{"compound": "Ba2LiY7CdC3F24", "space_group": "R-3m", "method": "ML-DFT-r2SCAN", "formation energy per atom [eV atom⁻¹]": -3.67}
{"compound": "Ba3Mg7Ge4", "space_group": "C2/m", "method": "ML-DFT-r2SCAN", "formation energy per atom [eV atom⁻¹]": -0.40}
{"compound": "SrLa2Rh9", "space_group": "R-3m", "method": "ML-DFT-r2SCAN", "formation energy per atom [eV atom⁻¹]": -0.42}
{"compound": "La4Cu3Au", "space_group": "Pmm2", "method": "ML-DFT-r2SCAN", "formation energy per atom [eV atom⁻¹]": -0.32}
{"compound": "NaInB2N2", "space_group": "C2", "method": "ML-DFT-r2SCAN", "formation energy per atom [eV atom⁻¹]": -0.91}
{"compound": "BaAs3P3Pd4", "space_group": "C2/c", "method": "ML-DFT-r2SCAN", "formation energy per atom [eV atom⁻¹]": -0.59}
{"compound": "Ba6Ta6Ge5C2N9", "space_group": "I4/mmm", "method": "ML-DFT-r2SCAN", "formation energy per atom [eV atom⁻¹]": -1.00}
{"compound": "BiSr2MgZn", "space_group": "P4/mmm", "method": "ML-DFT-r2SCAN", "formation energy per atom [eV atom⁻¹]": -0.48}
{"compound": "Li23TlTa8O32", "space_group": "Cm", "method": "ML-DFT-HSE06", "formation energy per atom [eV atom⁻¹]": -2.49}
{"compound": "ordered CaIr2Ge0.5Si1.5", "space_group": "Imm2", "method": "ML-DFT-r2SCAN", "formation energy per atom [eV atom⁻¹]": -0.90}
{"compound": "Fe2ScBiO6", "space_group": "R3", "method": "ML-r2SCAN+U", "formation energy per atom [eV atom⁻¹]": -2.14}
{"compound": "PdAl6", "space_group": "R-3m", "method": "ML-DFT-r2SCAN", "formation energy per atom [eV atom⁻¹]": -0.21}
{"compound": "ordered MnAs0.25P0.75", "space_group": "P4bm", "method": "ML-DFT-PBEsol", "formation energy per atom [eV atom⁻¹]": -0.49}
{"compound": "LiCuFeSnS4", "space_group": "Pm", "method": "ML-DFT-r2SCAN", "formation energy per atom [eV atom⁻¹]": -0.67}
{"compound": "Ba3Au4Zn2In2", "space_group": "P-3m1", "method": "ML-DFT-r2SCAN", "formation energy per atom [eV atom⁻¹]": -0.58}
{"compound": "C4H12CaN2O6S2", "space_group": "P21/c", "method": "ML-r2SCAN+rVV10", "formation energy per atom [eV atom⁻¹]": -0.79}